These calculated values have been blurred a little, so none is exact

Formula  Space group  Case  Theory  Remark  Result
Y2O3  Ia-3  Au(i) carrying total charge -1, bixbyite  approximate r2SCAN  -  migration barrier (in all three dimensions) 1.49 eV
SiC  P63mc  Fe atom at an interstitial site [+2], 4H  approximate HSE06  At the highest saddle the closed shell isn't the lowest electronic state; If the spin changes on the way, to 4 unpaired electrons, the barrier in r2SCAN could be as low as 2.48 eV; If the spin changes on the way, to 4 unpaired electrons, the barrier in HSE06 could be as low as 2.27 eV; If the spin changes on the way, to 2 unpaired electrons, the barrier in r2SCAN in the smaller cell could be as low as 2.63 eV  hopping barrier for long-range diffusion (within the (0 0 1) plane) 3.36 eV
YOF  R-3m  C(i) in the -2 charge state, rhombohedral  approximate r2SCAN  At the highest saddle the closed shell isn't the lowest electronic state  migration barrier (within the (0 0 1) plane) 2.25 eV
Al2O3  C2/m  Ga migration by the interstitial mechanism, θ-phase, charge +3  approximate r2SCAN  -  energy barrier for diffusion (excluding formation) (along [0 1 0]) 0.41 eV